Neural-network predictions for possibly hypothetical materials (not simulated directly).

We ran ML-DFT-r2SCAN on a neutral calcium vacancy in tetragonal CaSi4O9 (I4/mcm) (Ca-rich) and found that its unrelaxed formation energy is 12.3 eV. We ran ML-DFT-r2SCAN on a neutral hafnium vacancy in hexagonal Hf2CAs (P63/mmc) (Hf-rich) and found that its unrelaxed formation energy is 5.04 eV. When a neutral yttrium vacancy in hexagonal YRhIn (P-62m) (Y-rich) is calculated with ML-DFT-r2SCAN, the unrelaxed formation energy is 3.95 eV. We ran ML-DFT-r2SCAN on a neutral Sr vacancy in SrZnGe2O6 (C2/c) (Sr-rich) and found that its unrelaxed formation energy is 11.5 eV. When a neutral carbon vacancy in rhombohedral Nb3ZnC (R-3m) (C-rich) is calculated with ML-DFT-r2SCAN, the unrelaxed formation energy is 2.92 eV. When a neutral gallium vacancy in hexagonal YGaSn (P63/mmc) (Ga-rich) is calculated with ML-DFT-r2SCAN, the unrelaxed formation energy is 0.83 eV. When a neutral zinc vacancy in orthorhombic Ca4Zn (Cmce) (Zn-rich) is calculated with ML-r2SCAN+rVV10, the unrelaxed formation energy is 1.00 eV. We ran ML-DFT-r2SCAN on a neutral gallium vacancy in trigonal BaBe3(GaO3)2F2 (P-3) (Ga-rich) and found that its unrelaxed formation energy is 11.1 eV. We ran ML-DFT-r2SCAN on a neutral manganese vacancy in cubic ScMnCu2Pd12 (Fm-3m) (Mn-rich) and found that its unrelaxed formation energy is 2.48 eV. When a neutral O vacancy in HfCrSe2O3 (P21) (O-rich) is calculated with ML-r2SCAN+rVV10, the unrelaxed formation energy is 4.80 eV. We ran ML-DFT-r2SCAN on a neutral nickel vacancy in tetragonal BaSr3Al9Ni3Ag27Sn6 (I4/mmm) (Ni-rich) and found that its unrelaxed formation energy is 0.79 eV. When a neutral lanthanum vacancy in orthorhombic BaLa2Te4 (Pnma) (La-rich) is calculated with ML-r2SCAN+rVV10, the unrelaxed formation energy is 7.5 eV.